Learned estimates of DFT results for materials that may not exist (not calculations):

## amorphous SiO₂/HfO₂ with a mixed-oxide dipole layer (50% Ga, 50% Sc, 3.6×10¹⁴ cations/cm²)
ML-DFT-r2SCAN results
remark: a learned potential made the glass; this method failed a lab check; the HfO2 is largely crystalline
Vth shift: -0.034 V

## amorphous SiO2/HfO2 with an oxide layer of 50% Cs and 50% W
ML-DFT-r2SCAN results
remark: a learned potential made the glass; this method failed a lab check; the HfO2 is largely crystalline
Vth shift: -1.230 V

## amorphous SiO₂/HfO₂ stack with an oxide layer whose cations are 75% yttrium and 25% magnesium
ML-DFT-r2SCAN results
remark: a learned potential made the glass; this method failed a lab check; the HfO2 is largely crystalline
Vth shift: -0.390 V

## amorphous SiO₂/HfO₂ stack with an oxide layer whose cations are 75% vanadium and 25% phosphorus
ML-DFT-r2SCAN results
remark: a learned potential made the glass; this method failed a lab check; the HfO2 is largely crystalline
Vth shift: -0.303 V

## amorphous SiO₂/HfO₂ stack with an oxide layer whose cations are 75% sodium and 25% uranium
ML-DFT-r2SCAN results
remark: a learned potential made the glass; this method failed a lab check; the HfO2 is largely crystalline
Vth shift: -1.168 V

## amorphous SiO₂/HfO₂ stack with an oxide layer whose cations are 75% zirconium and 25% mercury
ML-DFT-r2SCAN results
remark: a learned potential made the glass; this method failed a lab check; the HfO2 is largely crystalline
Vth shift: -0.457 V

## amorphous SiO₂/HfO₂ stack with an oxide layer whose cations are 75% boron and 25% tellurium
ML-DFT-r2SCAN results
remark: a learned potential made the glass; this method failed a lab check; the HfO2 is largely crystalline
Vth shift: -0.567 V

## amorphous SiO₂/HfO₂ stack with an oxide layer whose cations are 75% tin and 25% magnesium
ML-DFT-r2SCAN results
remark: a learned potential made the glass; this method failed a lab check; the HfO2 is largely crystalline
Vth shift: -0.097 V

## amorphous SiO₂/HfO₂ stack with an oxide layer whose cations are 50% bismuth and 50% tungsten
ML-DFT-r2SCAN results
remark: a learned potential made the glass; this method failed a lab check; the HfO2 is largely crystalline
Vth shift: -0.485 V

## amorphous SiO₂/HfO₂ with a mixed-oxide dipole layer (50% Ag, 50% Mg, 3.6×10¹⁴ cations/cm²)
ML-DFT-r2SCAN results
remark: a learned potential made the glass; this method failed a lab check; the HfO2 is largely crystalline
Vth shift: -0.789 V

## amorphous SiO₂/HfO₂ stack with an oxide layer whose cations are 50% actinium and 50% samarium
ML-DFT-r2SCAN results
remark: a learned potential made the glass; this method failed a lab check; the HfO2 is largely crystalline
Vth shift: -0.558 V

## amorphous SiO2/HfO2 with an oxide layer of 75% C and 25% Pb
ML-DFT-r2SCAN results
remark: a learned potential made the glass; this method failed a lab check; the HfO2 is largely crystalline
Vth shift: -0.836 V